ScB2 on β-Ga2O3(100) by ML-r²SCAN with HSE06 band edges (remark: this method failed a lab check) -> electron barrier 0.13 eV
AlW7 (Im-3m), neutral tungsten vacancy, W-rich growth conditions by ML-DFT (r2SCAN) -> defect formation energy 3.21 eV
LiNiCrF6 (P42nm), nickel vacancy by ML-DD-RSH-CAM (remark: further charges may be stable) -> transition level above valence band (0/-1) 4.07 eV
P31c Si3N4(10-10) on P-3m1 SrMg2As2(0001) by ML-r²SCAN+rVV10 (remark: this method failed a lab check) -> work of separation 2.04 J/m²
La3RhSb (Pnma), neutral rhodium vacancy, Rh-rich growth conditions by ML-DFT (r2SCAN) -> defect formation energy 2.34 eV
NiTiMoO6 (Cm) by ML-r²SCAN+U -> mean electron mass 3.2 electron masses
ScCu5Ga (P4/mmm) by ML-DFT (r2SCAN) -> energy of formation -0.15 eV per atom
Se63Te34As3 glass by ML-r²SCAN with HSE06's shift (remark: a learned potential made the glass; this method failed a lab check) -> estimated Tauc gap 0.89 eV